V22Cd8Si11Tc3Hg16 (P3m1) by ML-r2SCAN => maximum plasma frequency 2.8 eV